Estimated by a model fitted to DFT

At the ML-HSE06 level, the nearest-neighbour configuration of one F atom in an interstitial position and the Na_i defect in θ-Al2O3 in C2/m (remark: shallow levels aren't counted) shows a position of the +1/0 level above the VBM of 0.89 eV.
According to surrogate HSE06, the Cl_i-Ni_i pair in ceria (CeO2) in Fm-3m (remark: shallow levels aren't counted) has a transition level above valence band (+5/+4) of 0.65 eV.
According to estimated HSE06, Mg on B's site next to O on As's site in zinc-blende BAs (remark: shallow levels aren't counted) has a -1/-2 thermodynamic level (from VBM) of 1.81 eV.
According to ML-predicted HSE06, N occupying one O site directly beside an interstitial O atom in HfZrO4 in Pc (an ordered alloy) (remark: shallow levels aren't counted) has a position of the -1/-3 level above the VBM of 2.69 eV.